Q: What does ML-r2SCAN give for Zr12SbAs3Se2 [Pna21]?
A: The plasma frequency is 1.86 eV.

Task: estimate the ML-r²SCAN on a learned potential's paths result for diffusion of interstitial Te in K4Rb6Te10Pb5 [Imma] (path: the easiest).
Answer: migration barrier 0.50 eV

Task: estimate the ML-r2SCAN result for a crystalline AgRh gate on HfO2 (remark: a learned potential made the glass).
Answer: unrelaxed work of separation 0.98 J/m²

Task: estimate the ML-r²SCAN+U and HSE06 result for Cd2SiO4 [Imma].
Answer: electronic permittivity 3.56

Q: What does ML-r2SCAN give for LaWO4Br (001) [P4/nmm]?
A: The ionization potential is 7.93 eV.

Q: What does ML-r²SCAN with HSE06 band edges give for Rh at an interstitial site (Rh_i) in calcium magnesium arsenide (CaMg2As2) [P-3m1] (under the most favorable growth conditions for the defect) (remark: further charges may be stable)?
A: The formation energy with Fermi level in mid gap is 2.14 eV.

Task: estimate the ML-r2SCAN result for the (111) facet of molybdenum nitride (Mo2N) [Fddd].
Answer: work function 4.22 eV

Task: estimate the ML-r2SCAN result for Ca2Zr3Si2PdPt18 [Imm2].
Answer: bulk modulus 198 GPa